Surrogate-model predictions

We ran ML-estimated HSE06 on the 1NN complex of Ag substituting for Zn with a single O vacancy in crystalline InGaZnO4, with Ga and Zn ordered in rows (remark: shallow levels aren't counted) and found that its transition level above valence band (+1/-1) is 2.68 eV.
When substitutional Ge on the Ga site next to C occupying one O site in β-Ga2O3 is calculated with estimated HSE06 (remark: shallow levels aren't counted), the ε(0/-1) − E_V is 3.26 eV.
We ran ML-predicted HSE06 on the 1NN complex of F on the O sublattice with the Fe-on-Al substitution in rhombohedral LaAlO3 (remark: shallow levels aren't counted) and found that its ε(+3/+2) − E_V is 0.22 eV.
When Al on Mg's site next to Hf on Mg's site in rock-salt MgO is calculated with ML-estimated HSE06 (remark: shallow levels aren't counted), the transition level for +1/0 relative to the VBM is 6.36 eV.
We ran surrogate HSE06 on the nearest-neighbour configuration of an empty Ge lattice site and Zn substituting for Ge in germanium (remark: shallow levels aren't counted) and found that its position of the 0/-1 level above the VBM is 0.06 eV.
We ran ML-predicted HSE06 on a Zr vacancy beside an Al_Hf substitution in HfZrO4 in Pc (an ordered alloy) (remark: shallow levels aren't counted) and found that its ε(-1/-3) referenced to the valence band edge is 1.87 eV.
When a Be_i interstitial paired with a manganese atom at an interstitial site in monoclinic HfO2 is calculated with ML-predicted HSE06 (remark: shallow levels aren't counted), the transition level above valence band (-1/-3) is 5.64 eV.
We ran estimated HSE06 on the first-neighbour pair formed by the Se-on-O substitution and Zr substituting for Sc in bixbyite Sc2O3 (remark: shallow levels aren't counted) and found that its thermodynamic +3/+1 level above the valence band is 1.37 eV.